Output of a DFT surrogate for possibly hypothetical materials (not simulated directly).

We ran ML-r2SCAN meta-GGA on Hf6U18SnGe3Sb8 (space group Pmm2) and found that its shear modulus is 49 GPa. We ran ML-r2SCAN meta-GGA on Hf3Fe6H8 (space group I41/a) and found that its shear modulus is 56 GPa. We ran ML-r2SCAN+rVV10 on C2H10As2O12S4Zn3 (space group C2/c) and found that its shear modulus is 12.7 GPa. When SnMg4Y4Ge6 (space group Cm) is calculated with ML-r2SCAN meta-GGA, the shear modulus is 43.1 GPa. When Zn9GaAs2Rh12 (space group Im-3m) is calculated with ML-r2SCAN meta-GGA, the shear modulus is 82 GPa. We ran ML-r2SCAN+U on W2O11P2 (space group Pc) and found that its shear modulus is 41.8 GPa. We ran ML-r2SCAN meta-GGA on GdAlSi2 (space group Cmcm) and found that its shear modulus is 49 GPa. We ran ML-r2SCAN+rVV10 on Hg11CdTe4La8 (space group Cm) and found that its shear modulus is 21.2 GPa. When Pb5Mg5Ca2 (space group Cmm2) is calculated with ML-r2SCAN meta-GGA, the shear modulus is 16.9 GPa. We ran ML-r2SCAN+rVV10 on Sc5SbSe3S2 (space group P-6m2) and found that its shear modulus is 51 GPa. We ran ML-r2SCAN+rVV10 on Al3Ba2SiSbTe8 (space group I4/mmm) and found that its shear modulus is 17.6 GPa. When WLaO4 (space group P2/c) is calculated with ML-r2SCAN+U, the shear modulus is 56 GPa. When GaSn4 (space group Fdd2) is calculated with ML-r2SCAN meta-GGA, the shear modulus is 17.5 GPa. We ran ML-r2SCAN meta-GGA on ScZrRh4Zn2 (space group P4/mmm) and found that its shear modulus is 75 GPa. When Bi3Ba4 (space group I-43d) is calculated with ML-r2SCAN meta-GGA, the shear modulus is 12.4 GPa. We ran ML-r2SCAN+rVV10 on GaInAlAsP2 (space group P-1) and found that its shear modulus is 40.9 GPa.